Rough figures, taken from calculations and perturbed at random

Calculations on a complex of a lanthanum atom occupying a hafnium site and magnesium replacing a hafnium atom in m-HfO2 with approximate HSE06 (remark: the host may rearrange around La_Hf–Mg_Hf(+2); the host may rearrange around La_Hf–Mg_Hf(0)) yield a ε(+2/0) measured down from the conduction band edge of 5.52 eV.